Ti6Cr5Ni (Immm) / ML-r2SCAN+rVV10 / formation energy -0.02 eV per atom
In8PtY2 (P4/mmm) / ML-r²SCAN / formation energy -0.55 eV per atom